Surrogate-model predictions

With ML-predicted r2SCAN+rVV10, we obtain for Im-3m W(110) on Pnma Pd3B(010) a work of separation (WoS) of 4.23 J/m².
Calculations on the Au(100) (Fm-3m)/Ca2ZnN2(001) (I4/mmm) interface with ML-predicted r2SCAN+rVV10 (remark: this method failed a lab check: work of separation) yield a work of separation (WoS) of 1.1 J/m².
Calculations on the Ni2Ge(101) (Pnma)/Pa(110) (I4/mmm) interface with ML-predicted r2SCAN+rVV10 yield a work of separation (WoS) of 3.96 J/m².
With ML-predicted r2SCAN+rVV10, we obtain for the ZnO(0001)B (P63mc)/ZrSe2(0001) (P-3m1) interface a work of separation (WoS) of 0.59 J/m².
Calculations on the Ba4Ta2O9(0001) (P63/m)/CaMg2N2(0001) (P-3m1) interface with ML-predicted r2SCAN+rVV10 yield a work of separation (WoS) of 0.31 J/m².
With ML-predicted r2SCAN+rVV10, we obtain for the Zr5Si3(0001) (P63/mcm)/HfTe5(010) (Cmcm) interface a work of separation (WoS) of 1.89 J/m².
Calculations on Pm-3m HoHg(100) on P21/m V2O5(001) with ML-predicted r2SCAN+rVV10 (remark: this method failed a lab check: work of separation) yield a work of separation (WoS) of 4.43 J/m².
Calculations on the SrSn(001) (Cmcm)/LaCuOSe(101) (P4/nmm) interface with ML-predicted r2SCAN+rVV10 (remark: this method failed a lab check: work of separation) yield a work of separation (WoS) of 0.73 J/m².
With ML-predicted r2SCAN+rVV10, we obtain for the MgTe2(100) (Pa-3)/BaNiO3(11-20) (P63/mmc) interface a work of separation (WoS) of 0.91 J/m².
With ML-predicted r2SCAN+rVV10, we obtain for the TaSi2(0001) (P6422)/CaZrO3(010) (Pnma) interface (remark: this method failed a lab check: work of separation) a work of separation (WoS) of 1.81 J/m².
Calculations on the MnPd(110) (P4/mmm)/NbGe2(10-11) (P6222) interface with ML-predicted r2SCAN+rVV10 yield a work of separation (WoS) of 2.74 J/m².
With ML-predicted r2SCAN+rVV10, we obtain for Fm-3m Pt(111) on Fm-3m PbS(100) (remark: this method failed a lab check: work of separation) a work of separation (WoS) of 1.85 J/m².
Calculations on the ZrPtGe(001) (Pnma)/CaHCl(001) (P4/nmm) interface with ML-predicted r2SCAN+rVV10 (remark: this method failed a lab check: work of separation) yield a work of separation (WoS) of 0.49 J/m².
Calculations on the HoTe(100) (Fm-3m)/Ti3InN(110) (Pm-3m) interface with ML-predicted r2SCAN+rVV10 yield a work of separation (WoS) of 2.19 J/m².
With ML-predicted r2SCAN+rVV10, we obtain for the TiGa3(112) (I4/mmm)/TiO2(112) (I41/amd) interface (remark: this method failed a lab check: work of separation) a work of separation (WoS) of 1.2 J/m².
Calculations on the Ti3AlC2(0001) (P63/mmc)/RuO2(101) (P42/mnm) interface with ML-predicted r2SCAN+rVV10 yield a work of separation (WoS) of 5.6 J/m².
Calculations on the ZrTe5(010) (Cmcm)/V(110) (Im-3m) interface with ML-predicted r2SCAN+rVV10 yield a work of separation (WoS) of 1.86 J/m².
Calculations on the Au(111) (Fm-3m)/GaSe(0001) (P63/mmc) interface with ML-predicted r2SCAN+rVV10 (remark: this method failed a lab check: work of separation) yield a work of separation (WoS) of 0.49 J/m².
With ML-predicted r2SCAN+rVV10, we obtain for the interface between Ca(001) and AlN(11−20) (remark: this method failed its lab check) an interfacial cleavage energy of 1.67 J/m².
With ML-predicted r2SCAN+rVV10, we obtain for I4/mcm TlInTe2(211) on P63/mmc InSe(0001) a work of separation (WoS) of 0.24 J/m².
With ML-predicted r2SCAN+rVV10, we obtain for the In(101) (I4/mmm)/Na2S5(110) (Pnma) interface (remark: this method failed a lab check: work of separation) a work of separation (WoS) of 0.38 J/m².
Calculations on Fm-3m Cu(111) on P-3m1 BaMg2Sb2(0001) with ML-predicted r2SCAN+rVV10 (remark: this method failed a lab check: work of separation) yield a work of separation (WoS) of 1.47 J/m².
Calculations on the GdGaO3(100) (Pnma)/TlF(100) (Pbcm) interface with ML-predicted r2SCAN+rVV10 yield a work of separation (WoS) of 0.53 J/m².
Calculations on the YB12(110) (Fm-3m)/Xe(110) (Fm-3m) interface with ML-predicted r2SCAN+rVV10 (remark: this method failed a lab check: work of separation) yield a work of separation (WoS) of 0.26 J/m².